Estimates, from a fitted model

Columns: ML-estimated incompressibility [GPa]; ML-estimated melting point T_m [kelvin]; ML-estimated Debye characteristic temperature [kelvins]; ML-estimated heat of formation [eV per atom]; ML-estimated highest optical phonon frequency [THz]
Ca₀.₉₇Ce₀.₀₃C₆, 119, 2000, 579, -0.07, 46.0
Ti3Al1.05Ga0.05C1.8, 159, 2300, 731, -0.82, 19.8
Sr₂CaTl₂(CuO₄)₂, 120, 1500, 350, -1.79, 18.0
Fm-3m Si₀.₀₆Fe₀.₉₄, 159, 1600, 459, -0.04, 10.4
NaScCr₄O₈, 184, 2300, 597, -2.64, 21.4
Pbam Zr5Si4Rh2, 157, 2300, 429, -1.06, 12.5
Pbcm PrCrSb₃, 82, 1300, 220, -0.62, 6.82
CaCd(CO₃)₂, 90, 1400, 442, -2.03, 42.2
SnMo₆Se₈, 59, 1400, 209, -0.55, 9.43
Rb2IrO3, 46.8, 1200, 217, -1.33, 19.7
Sr₂HfRuO₆, 174, 2300, 443, -2.86, 24.0
CaCeO₃, 120, 2200, 452, -3.56, 17.7
Fe₃P₀.₇₆S₀.₂₄, 155, 1300, 384, -0.32, 13.7
EuAlSb₂, 43.1, 1200, 198, -0.75, 8.29
Pm-3m CsCl₀.₁Br₀.₉, 16.0, 890, 148, -2.12, 2.74
KZnO₂, 62, 1200, 344, -1.51, 21.1
Fm-3m Co3Al, 171, 1600, 425, -0.25, 9.97
LaSn₄, 53, 1100, 197, -0.49, 4.51
KPrTi2O6, 153, 1900, 549, -3.33, 24.7
YAu6, 133, 1400, 178, -0.37, 5.46
Ca₁₁Si₃C₈, 63, 1700, 426, -0.31, 25.6
YNi₁₅As₁₁, 142, 1400, 358, -0.42, 8.74
Ni2Mo3C0.48N0.52, 340, 1800, 498, -0.17, 18.8
EuGe6, 64, 850, 276, -0.26, 7.54